Surrogate-model predictions

| formula | symmetry | case | functional | remark | result |
|---|---|---|---|---|---|
| 4H-SiC | - | F_i-Li_C associate | estimated DFT-HSE06 | - | binding energy Eb for (Li_C-F_i)^{0} from Li_C^{+} + F_i^{-} (positive if bound) 2.71 eV |
| alpha-Al2O3 | R-3c | C on Al's site next to interstitial N | surrogate DFT-HSE06 | shallow levels aren't counted | (3-/2-) defect level above the top of the valence band 6.93 eV |
| HfO2 | Pca21 | Ca on Hf's site next to P on O's site | ML-estimated DFT-HSE06 | - | binding energy Eb for (Ca_Hf-P_O)^{-} from Ca_Hf^{2-} + P_O^{+} (positive if bound) 0.75 eV |
| Si | - | Na_i-P_Si associate | estimated DFT-HSE06 | - | binding energy Eb for (P_Si-Na_i)^{0} from P_Si^{+} + Na_i^{+} + 2 e⁻ (positive if bound) 0.07 eV |
| zinc-blende ZnS | F-43m | C on Zn's site next to Cd on Zn's site | surrogate DFT-HSE06 | - | binding energy Eb for neutral pair from neutral constituents (positive if bound) 0.44 eV |
| ZrSiO4 | I41/amd | Ga migration by the interstitial mechanism, zircon-type, charge +3 | ML-predicted DFT-r2SCAN | - | migration barrier 0.3 eV |
| monoclinic ordered Hf0.5Zr0.5O2 | Pc | V_Hf-Re_Hf associate, ordered alloy | ML-predicted DFT-HSE06 | - | binding energy Eb for (Re_Hf-V_Hf)^{6-} from Re_Hf^{2-} + V_Hf^{4-} (positive if bound) -0.87 eV |
| GaN | - | Fe_i-C_Ga associate | ML-DFT-HSE06 | - | binding energy Eb for neutral pair from neutral constituents (positive if bound) 1.57 eV |
| wurtzite AlN | P63mc | S on N's site next to Sr on Al's site | estimated DFT-HSE06 | shallow levels aren't counted | (+/2+) defect level above the top of the valence band 0.4 eV |
| monoclinic ZrO2 | P2_1/c | Ca_Zr-Ba_Zr associate | ML-predicted DFT-HSE06 | - | binding energy Eb for (Ba_Zr-Ca_Zr)^{2-} from Ba_Zr^{0} + Ca_Zr^{2-} (positive if bound) 0.92 eV |
| molybdenite (MoS2) | P6_3/mmc | V_Mo-Ga_Mo associate | surrogate DFT-HSE06 | - | binding energy Eb for (Ga_Mo-V_Mo)^{0} from Ga_Mo^{0} + V_Mo^{0} (positive if bound) 1.29 eV |
| Ge | - | Ni_i-Li_i associate | ML-DFT-HSE06 | - | binding energy Eb for (Li_i-Ni_i)^{+} from Li_i^{+} + Ni_i^{0} (positive if bound) 0.11 eV |
| monoclinic InGaZnO4 | P2/m | Fe_In-Al_Zn associate, ordered alloy | surrogate DFT-HSE06 | - | binding energy Eb for neutral pair from neutral constituents (positive if bound) 0.77 eV |
| GaAs | - | H_i-P_Ga associate | estimated DFT-HSE06 | shallow levels aren't counted | (-/+) defect level above the top of the valence band 1.26 eV |
| α-quartz GeO2 | P3121 | Ba on Ge's site next to interstitial N | ML-predicted DFT-HSE06 | - | binding energy Eb for neutral pair from neutral constituents (positive if bound) 3.31 eV |
| wurtzite ZnO | P63mc | B on Zn's site next to interstitial O | surrogate DFT-HSE06 | - | binding energy Eb for neutral pair from neutral constituents (positive if bound) 0.68 eV |
| MgO | - | Na_i-K_Mg associate | ML-predicted DFT-HSE06 | shallow levels aren't counted | (0/+) defect level above the top of the valence band 0.43 eV |
| cubic BAs | - | Nb_B-Al_B associate | surrogate DFT-HSE06 | - | binding energy Eb for EF at the CBM (positive if bound) 0.12 eV |
| diamond (C) | - | F_i-Ti_C associate | ML-estimated DFT-HSE06 | - | binding energy Eb for EF at midgap (positive if bound) 0.89 eV |
| ZnTe | - | Cu_Zn-Ag_Zn associate | ML-predicted DFT-HSE06 | shallow levels aren't counted | (-/0) defect level below the bottom of the conduction band 1.93 eV |
| quartz (SiO2) | P3_221 | Cr_i-C_i associate | ML-estimated DFT-HSE06 | shallow levels aren't counted | (0/+) defect level above the top of the valence band 3.72 eV |
| β-Si3N4 | P6_3/m | La_Si-B_Si associate | ML-estimated DFT-HSE06 | shallow levels aren't counted | (0/+) defect level below the bottom of the conduction band 5.37 eV |
| CaF2 | Fm-3m | Pt migration by the interstitial mechanism, fluorite-type, charge +2 | surrogate DFT-r2SCAN | - | migration barrier 2.31 eV |
| ZnSe | - | vacancy-mediated iodine diffusion on the selenium sublattice, singly positive | estimated DFT-HSE06 | - | migration barrier 2.43 eV |
| c-BN | - | I_N-F_N associate | estimated DFT-HSE06 | shallow levels aren't counted | (0/2+) defect level above the top of the valence band 4.13 eV |
| rutile SnO2 | P4_2/mnm | Cl_i-V_Sn associate | ML-predicted DFT-HSE06 | shallow levels aren't counted | (2-/-) defect level above the top of the valence band 2.04 eV |
| cubic Y3Al5O12 | Ia-3d | hafnium interstitial migration, garnet, doubly positive | ML-DFT-r2SCAN | - | migration barrier 1.48 eV |
| trigonal La2O3 | P-3m1 | vacancy-mediated tellurium diffusion on the oxygen sublattice, hexagonal, net charge 0 | ML-estimated DFT-r2SCAN | - | migration barrier 3.12 eV |
| beta-Ga2O3 | - | Co_i-P_Ga associate | estimated DFT-HSE06 | - | binding energy Eb for (P_Ga-Co_i)^{4+} from P_Ga^{2+} + Co_i^{2+} (positive if bound) -1.27 eV |
| orthorhombic Si2N2O | Cmc2_1 | P_Si-Ca_Si associate | surrogate DFT-HSE06 | - | binding energy Eb for neutral pair from neutral constituents (positive if bound) 5.28 eV |
| bixbyite In2O3 | - | N_i-Li_In associate | ML-predicted DFT-HSE06 | shallow levels aren't counted | (0/+) defect level above the top of the valence band 1.6 eV |
| C-type Y2O3 | - | Ta_Y-F_O associate | ML-DFT-HSE06 | - | binding energy Eb for neutral pair from neutral constituents (positive if bound) 0.48 eV |